Surrogate-model predictions for possibly hypothetical materials (not first-principles results).

We ran ML-DFT (r2SCAN) on AlCCaMgN (P3m1, no. 156) (evaluated at temperature T = 300 K) and found that its isotopically pure lattice thermal conductivity is 19 W/(m K).
When GaInS3 (R-3, no. 148) (temperature: 300) is calculated with ML-r2SCAN+rVV10, the mean lattice thermal conductivity with one isotope of each element at 300 K by the Boltzmann equation in r2SCAN is 3.1 W/(m K).
When InS6SnTa (P312, no. 149) (temperature: 300) is calculated with ML-DFT (r2SCAN), the mean lattice thermal conductivity with one isotope of each element at 300 K by the Boltzmann equation in r2SCAN is 3 W/(m K).
We ran ML-DFT (r2SCAN) on MnHgZn2Te4 (I-42m) and found that its mean lattice thermal conductivity with one isotope of each element at 300 K by the Boltzmann equation in r2SCAN is 2.6 W/(m K).
We ran ML-r2SCAN+rVV10 on Ba2CaOSb2Sr (Immm, no. 71) (evaluated at temperature T = 300 K) and found that its isotopically pure lattice thermal conductivity is 2.3 W/(m K).
When Ge4In3O20Sb3 (P312, no. 149) (temperature: 300) is calculated with ML-DFT (r2SCAN), the mean lattice thermal conductivity with one isotope of each element at 300 K by the Boltzmann equation in r2SCAN is 8 W/(m K).
We ran ML-r2SCAN+rVV10 on Al14CaHgSe9Si7 (I-42d, no. 122) and found that its mean lattice thermal conductivity with one isotope of each element at 300 K by the Boltzmann equation in r2SCAN is 5 W/(m K).
We ran ML-DFT (r2SCAN) on Cd2CuGaSe4 (Pmn2_1, no. 31) and found that its mean lattice thermal conductivity with one isotope of each element at 300 K by the Boltzmann equation in r2SCAN is 3 W/(m K).
We ran ML-DFT (r2SCAN) on C21H16O3 (P2_1, no. 4) and found that its mean lattice thermal conductivity with one isotope of each element at 300 K by the Boltzmann equation in r2SCAN is 1.3 W/(m K).
We ran ML-r2SCAN+rVV10 on tribarium diarsenide (P-3m1, no. 164) (evaluated at temperature T = 300 K) and found that its isotopically pure lattice thermal conductivity is 1.2 W/(m K).
We ran ML-r2SCAN+U on Ba3Mn2Ni4O11 (P1, no. 1) (evaluated at temperature T = 300 K) and found that its isotopically pure lattice thermal conductivity is 3 W/(m K).
We ran ML-DFT (r2SCAN) on Ge2InK3Na2Te8 (C2, no. 5) and found that its mean lattice thermal conductivity with one isotope of each element at 300 K by the Boltzmann equation in r2SCAN is 0.30 W/(m K).
When AsCd2P3Si2 (P-1, no. 2) is calculated with ML-DFT (r2SCAN), the mean lattice thermal conductivity with one isotope of each element at 300 K by the Boltzmann equation in r2SCAN is 9 W/(m K).
When O16Sn7Zr (P2/m, no. 10) (temperature: 300) is calculated with ML-DFT (r2SCAN), the mean lattice thermal conductivity with one isotope of each element at 300 K by the Boltzmann equation in r2SCAN is 30 W/(m K).
When Nb4O34Sm2Sr21 (P2/m, no. 10) is calculated with ML-DFT (r2SCAN), the mean lattice thermal conductivity with one isotope of each element at 300 K by the Boltzmann equation in r2SCAN is 2.2 W/(m K).
We ran ML-r2SCAN+rVV10 on Ge3P3Rb2 (C2/m, no. 12) (evaluated at temperature T = 300 K) and found that its isotopically pure lattice thermal conductivity is 1.3 W/(m K).